Approximate values from a learned model.

BaCrO(BO3) (Pnma, no. 62)
functional: ML-r²SCAN+rVV10
G: 56 GPa